compound	method	remark	Φm,eff [eV]
crystalline AuMo on amorphous ZrO2	ML-DFT-r2SCAN	a learned potential made the glass; this method failed a lab check	4.3
Cd3Zr on amorphous HfO2	ML-DFT-r2SCAN	a learned potential made the glass; this method failed a lab check	3.6
interface between crystalline Ga3V and SiO2	ML-DFT-r2SCAN	a learned potential made the glass; this method failed a lab check	4.3
interface between crystalline Ti3Hf and ZrO2, with 2 interfacial O atoms per nm²	ML-DFT-r2SCAN	a learned potential made the glass; this method failed a lab check	3.5
interface between Pb3Ca and SiO2	ML-DFT-r2SCAN	a learned potential made the glass; this method failed a lab check	3.4
Mn3Ti on amorphous Al2O3	ML-DFT-r2SCAN	a learned potential made the glass; this method failed a lab check	3.9
interface between Co3Ni and ZrO2	ML-DFT-r2SCAN	a learned potential made the glass; this method failed a lab check	4.4
interface between Al3Ru and ZrO2	ML-DFT-r2SCAN	a learned potential made the glass; this method failed a lab check	3.6
interface between BaSb and HfSiO4	ML-DFT-r2SCAN	a learned potential made the glass; this method failed a lab check	3.7
interface between Zr3Hf and Al2O3, with 2 interfacial O atoms per nm²	ML-DFT-r2SCAN	a learned potential made the glass; this method failed a lab check	3.7
interface between crystalline TaZn and Al2O3	ML-DFT-r2SCAN	a learned potential made the glass; this method failed a lab check	4.0
crystalline Ta3HfN4 on amorphous HfO2 with 4.5 O/nm² between them	ML-DFT-r2SCAN	a learned potential made the glass; this method failed a lab check	4.5
interface between Cr3Mo and ZrO2	ML-DFT-r2SCAN	a learned potential made the glass; this method failed a lab check	4.1
interface between Zr3Hf and SiO2	ML-DFT-r2SCAN	a learned potential made the glass; this method failed a lab check	3.7
interface between CuV and HfO2	ML-DFT-r2SCAN	a learned potential made the glass; this method failed a lab check	3.9
interface between Re3Ni and HfO2	ML-DFT-r2SCAN	a learned potential made the glass; this method failed a lab check	4.2